formula  space group  method  spin polarization at the Fermi level [%]
TiNi15Sb4  P4/mmm  ML-r²SCAN  11